Estimates from a network trained on simulations for materials that may not exist (not calculations)

Task: estimate the ML-r2SCAN+rVV10 with HSE06 band edges result for a film of InSe(0001) [P63/mmc] on trigonal Se(10-10).
Answer: VBM of InSe relative to Se -0.28 eV

Q: What does ML-r2SCAN+rVV10 with HSE06 band edges give for P21/c SrBiO3(010) on F-43m CdS(110)?
A: The VBM of SrBiO3 relative to CdS is 0.52 eV.

Task: estimate the ML-r2SCAN+rVV10 with HSE06 band edges result for a film of cubic CsBr(110) on rutile-type CoF2(100), fit 2.
Answer: VBM of CsBr relative to CoF2 0.54 eV

Task: estimate the ML-r2SCAN+rVV10 with HSE06 band edges result for a film of orthorhombic Zn2SnO4(001) [spinel (100)] on tetragonal Ga2AsP(001) [zincblende (100)].
Answer: VBM of Zn2SnO4 relative to Ga2AsP -2.31 eV